Crystal & Space group & System & Functional & Result \\
\hline
Nb2Pt9Ga & P4/mmm & (110) surface & ML-RPBE & adsorption energy of atomic oxygen at the GGA-RPBE level -0.49 eV \\
rhombohedral Fe8Mn4Y & R-3m, #166 & (0001) facet & an ML model of the study of adsorption in HSE06+D4 (starting from r²SCAN's structures) & adsorption energy E_ads of H2O calculated using HSE06 with the D4 dispersion correction -0.91 eV \\
trigonal Li6N4Zn3 & P-3m1, #164 & (01-12) facet & ML-DFT-r2SCAN & r2SCAN-calculated adsorption energy E_ads for CO -1.63 eV \\
MgCaO2 & Pnma & (011) surface & ML-RPBE & adsorption energy of atomic hydrogen at the GGA-RPBE level 0.66 eV \\
tetragonal FeRhTc2 & I-4m2, #119 & (001) facet & ML-DFT-r2SCAN & r2SCAN-calculated adsorption energy E_ads for CO -2.17 eV \\
hexagonal Ni2Ta3Th & P6/mmm, #191 & (10-10) facet & an ML model of the study of adsorption in HSE06 (starting from r²SCAN's structures) & hybrid-DFT (HSE06) adsorption energy for *F -2.69 eV \\
hexagonal MoN2V & P-6m2, #187 & (0001) facet & ML-RPBE & adsorption energy of atomic carbon at the GGA-RPBE level 1.95 eV \\
orthorhombic FRhSi & Pnma, #62 & (210) facet & ML-DFT-r2SCAN & adsorption energy E_ads of H at the r2SCAN level -0.35 eV \\
tetragonal LaRhTi & P4/nmm, #129 & (001) facet & an ML model of the study of adsorption in HSE06+D4 (starting from r²SCAN's structures) & ΔE_N* (HSE06+D4) -2.08 eV \\
hexagonal GeMnNi & P-62m, #189 & (11-21) facet & an ML model of the study of adsorption in HSE06 (starting from r²SCAN's structures) & hybrid-DFT (HSE06) adsorption energy for *S -1.79 eV \\
orthorhombic As2RbRh4 & Cmmm, #65 & (010) facet & an ML model of the study of adsorption in HSE06+D4 (starting from r²SCAN's structures) & adsorption energy E_ads of H2O calculated using HSE06 with the D4 dispersion correction -0.60 eV \\
monoclinic C8ErMo15 & Cm, #8 & (010) facet & ML-RPBE & adsorption energy of atomic carbon at the GGA-RPBE level 1.00 eV \\